Estimated by a model fitted to DFT

According to ML-predicted HSE06, B on the Zn sublattice immediately neighbouring Ge occupying one Zn site in zincite (ZnO) (remark: shallow levels aren't counted) has a E(+3/+1) − E_VBM of 1.89 eV.
At the estimated HSE06 level, the first-neighbour pair formed by the V_Se defect and B on the Zn sublattice in sphalerite ZnSe (remark: shallow levels aren't counted) shows a +3/+1 charge-state transition energy above the VBM of 1.02 eV.
According to ML-HSE06, the B_C-N_i pair in 4H-SiC (remark: shallow levels aren't counted) has a +2/+1 charge-state transition energy above the VBM of 0.99 eV.
According to ML-estimated HSE06, a cobalt interstitial beside fluorine on the oxygen site in rutile TiO2 (remark: shallow levels aren't counted) has a ε(+4/+3) − E_V of 0.92 eV.
According to ML-estimated HSE06, a V_Ga vacancy next to an extra, interstitial arsenic atom in zinc-blende GaAs (F-43m) (remark: shallow levels aren't counted) has a 0/-1 level, VBM-referenced of 0.6 eV.
At the ML-HSE06 level, Li on the Si site beside C replacing an O atom in α-quartz SiO2 (P3221) (remark: shallow levels aren't counted) shows a +2/+1 thermodynamic level (from VBM) of 2.84 eV.
At the ML-HSE06 level, Cl on O's site next to Ge on Al's site in alpha-Al2O3 (R-3c) (remark: shallow levels aren't counted) shows a location of ε(+2/0) above the valence band edge of 4.91 eV.
At the estimated HSE06 level, Ti occupying one Al site and a vacancy left by a missing Al atom on neighbouring sites in zinc-blende AlAs (remark: shallow levels aren't counted) shows a 0/-1 level, VBM-referenced of 0.82 eV.
At the ML-HSE06 level, the Te_Ge-V_Ge pair in germanium (remark: shallow levels aren't counted) shows a -1/-2 charge-state transition energy above the VBM of 0.43 eV.
According to ML-HSE06, the Hf_Y-Cu_i pair in cubic Y2O3 (Ia-3) (remark: shallow levels aren't counted) has a (0/-1) level measured from the valence band maximum of 5.39 eV.
According to ML-HSE06, the nearest-neighbour pair of Mg at a site normally held by Zr and one Y atom in place of a host Zr atom in monoclinic ZrO2 (remark: shallow levels aren't counted) has a transition level above valence band (0/-1) of 0.99 eV.
At the estimated HSE06 level, a vacant Ca site beside C replacing a F atom in CaF2 (Fm-3m) (remark: shallow levels aren't counted) shows an energy of the -2/-3 transition above the valence band top of 6.53 eV.
At the ML-estimated HSE06 level, interstitial Ni beside a Ge atom occupying a La site in hexagonal La2O3 (P-3m1) (remark: shallow levels aren't counted) shows a position of the +1/-1 level above the VBM of 3.4 eV.
At the ML-predicted HSE06 level, a S atom occupying an O site beside C replacing an O atom in tetragonal SrTiO3 (I4/mcm) (remark: shallow levels aren't counted) shows a ε(+2/0) referenced to the valence band edge of 2.61 eV.
At the ML-predicted HSE06 level, the Li-on-Mg substitution with the Mn_i defect as its nearest neighbour in rock-salt MgO (remark: shallow levels aren't counted) shows a position of the +2/+1 level above the VBM of 2.21 eV.
At the ML-estimated HSE06 level, the Mo_Ga-Si_O pair in β-Ga2O3 (remark: shallow levels aren't counted) shows a transition level above valence band (+6/+5) of 1.21 eV.
At the ML-predicted HSE06 level, substitutional sulfur on the oxygen sublattice beside calcium substituting for indium in bixbyite In2O3 (Ia-3) (remark: shallow levels aren't counted) shows a ε(+3/+1) above the valence band maximum of 1.34 eV.
At the ML-estimated HSE06 level, an oxygen atom occupying a nitrogen site next to oxygen replacing a nitrogen atom in wurtzite AlN (P63mc) (remark: shallow levels aren't counted) shows an energy of the 0/-2 transition above the valence band top of 5.57 eV.
At the estimated HSE06 level, interstitial Cl next to interstitial Cu in c-Si (remark: shallow levels aren't counted) shows a +1/0 level relative to the VBM of 0.7 eV.
At the ML-predicted HSE06 level, one Li atom in an interstitial position paired with a single As atom replacing O at nearest-neighbour distance in rhombohedral LaAlO3 (remark: shallow levels aren't counted) shows a position of the +6/+4 level above the VBM of 1.07 eV.
According to estimated HSE06, the Nb_Ga-Si_Ga complex in wurtzite GaN (remark: shallow levels aren't counted) has a +3/+2 charge-state transition energy above the VBM of 1.62 eV.
At the ML-predicted HSE06 level, a pair made of a Mn substitutional on Ge and the vanadium interstitial in α-quartz germania (remark: shallow levels aren't counted) shows a transition level above valence band (0/-1) of 5.44 eV.
According to ML-HSE06, a complex of sulfur on the carbon site and an antimony atom occupying a carbon site in diamond (remark: shallow levels aren't counted) has a location of ε(0/-1) above the valence band edge of 4.65 eV.
According to estimated HSE06, tungsten in place of one hafnium atom beside titanium at a hafnium site in monoclinic HfO2 (remark: shallow levels aren't counted) has a transition level for 0/-1 relative to the VBM of 3.81 eV.